# Predictions of a model fitted to DFT for possibly hypothetical materials

- Fe3Cu on an a-ZrO2 substrate: ML-r2SCAN (remark: a learned potential made the glass) unrelaxed W_sep 1.7 J/m²